Machine-learning estimates, not calculations

- Im-3m Na(100) on F-43m NiMnSb(100): ML-predicted r2SCAN+rVV10 work of separation 1.52 J/m²
- I4/mmm WSi2(110) on P63/mmc La(0001): ML-predicted r2SCAN+rVV10 work of separation 3.08 J/m²
- orthorhombic PdSi(011)/hexagonal TaB$_2$(10$\bar{1}$2) interface: ML-predicted r2SCAN+rVV10 work of separation 3 J/m²
- Pm-3m CuAu3(111) on P63/mmc Hf(0001): ML-predicted r2SCAN+rVV10 work of separation 3.98 J/m²
- P-6m2 TaN(10-10) on Fm-3m La(100): ML-predicted r2SCAN+rVV10 work of separation 2.67 J/m²
- hexagonal Nb$_3$Se$_4$(11$\bar{2}$0)/rock-salt CdO(100) interface: ML-predicted r2SCAN+rVV10 (remark: this method failed a lab check: work of separation) work of separation 0.82 J/m²
- Pm-3n V3Si(100) on Pm-3m Ca3PN(100): ML-predicted r2SCAN+rVV10 (remark: this method failed a lab check: work of separation) work of separation 2.31 J/m²
- tetragonal BaSrTi$_2$O$_6$(110) [perovskite (100)]/cubic KTaO$_3$(100) interface: ML-predicted r2SCAN+rVV10 work of separation 1.19 J/m²
- Pm-3m TmTl(110) on P-421c Pd4S(001): ML-predicted r2SCAN+rVV10 work of separation 3.52 J/m²
- Pt(111) on NiGe(210) (MnP structure): ML-predicted r2SCAN+rVV10 (remark: this method has passed no lab check, and failed one on pairs that react) work of separation 3.38 J/m²
- cubic TbHg(100)/orthorhombic Ca$_3$VN$_3$(100) interface: ML-predicted r2SCAN+rVV10 (remark: this method failed a lab check: work of separation) work of separation 1.92 J/m²
- cubic C(110)/cubic CuI(110) interface: ML-predicted r2SCAN+rVV10 work of separation 1.19 J/m²
- cubic LaPd$_3$(110)/trigonal La$_2$O$_2$Se(01$\bar{1}$1) interface: ML-predicted r2SCAN+rVV10 (remark: this method failed a lab check: work of separation) work of separation 1.39 J/m²
- hexagonal Co(10$\bar{1}$0)/cubic NaCl(110) interface: ML-predicted r2SCAN+rVV10 (remark: this method failed a lab check: work of separation) work of separation 0.8 J/m²
- cubic ScPtSb(110)/α-Cr$_2$O$_3$(01$\bar{1}$2) interface: ML-predicted r2SCAN+rVV10 work of separation 1.62 J/m²
- hexagonal LaCu$_2$(0001)/bcc Cs(110) interface: ML-predicted r2SCAN+rVV10 work of separation 0.88 J/m²
- tetragonal VNi$_3$(001)/c-BN(100) interface: ML-predicted r2SCAN+rVV10 (remark: this method failed a lab check: work of separation) work of separation 4.33 J/m²
- Pm-3m LiTl(110) on P63/mmc InSe(0001): ML-predicted r2SCAN+rVV10 (remark: this method failed a lab check: work of separation) work of separation 0.47 J/m²
- P-62m Pt2Ge(10-11) on P63/mmc TiSe(10-10): ML-predicted r2SCAN+rVV10 work of separation 2.03 J/m²
- cubic TaN(100)/bcc W(111) interface: ML-predicted r2SCAN+rVV10 work of separation 4.22 J/m²
- Ce(111)/Li$_3$PO$_4$(010) interface: ML-predicted r2SCAN+rVV10 (remark: this method failed a lab check: a work of adhesion's change between two substrates) work of separation 0.82 J/m²
- rhombohedral KSmS$_2$(0001)/InSe(0001) [P6$_3$/mmc] interface: ML-predicted r2SCAN+rVV10 work of separation 0.24 J/m²
- cubic HfRu(111)/NiAs-type RhTe(10$\bar{1}$1) interface: ML-predicted r2SCAN+rVV10 work of separation 3.6 J/m²
- CsCl-type NdCd(100)/cubic TmMg(100) interface: ML-predicted r2SCAN+rVV10 work of separation 2.74 J/m²
- hexagonal Pm(0001)/hexagonal NdGa$_2$(10$\bar{1}$1) interface: ML-predicted r2SCAN+rVV10 work of separation 2.35 J/m²
- Os(0001)/SrVO$_3$(110) interface: ML-predicted r2SCAN+rVV10 (remark: this method has passed no lab check, and failed one on pairs that react) work of separation 1.42 J/m²
- TaN(10$\bar{1}$0) [P$\bar{6}$2m]/cubic FeNi$_3$(111) interface: ML-predicted r2SCAN+rVV10 work of separation 3.81 J/m²
- Ibam V6Si5(110) on R-3m PtCoO2(11-20): ML-predicted r2SCAN+rVV10 work of separation 3.3 J/m²
- hexagonal PtSn(10$\bar{1}$0)/tetragonal AgAlSe$_2$(110) interface: ML-predicted r2SCAN+rVV10 (remark: this method failed a lab check: work of separation) work of separation 1.18 J/m²
- Pnnm Ti2Se(100) on I222 Ag2BaSnS4(001): ML-predicted r2SCAN+rVV10 (remark: this method failed a lab check: work of separation) work of separation 2.16 J/m²
- Ca(001) on SnO(001) (litharge structure): ML-predicted r2SCAN+rVV10 (remark: this method failed a lab check: a work of adhesion's change between two substrates) work of separation 0.57 J/m²
- hexagonal Y$_5$Ge$_3$(0001)/hexagonal CaAgP(10$\bar{1}$0) interface: ML-predicted r2SCAN+rVV10 (remark: this method failed a lab check: work of separation) work of separation 2.38 J/m²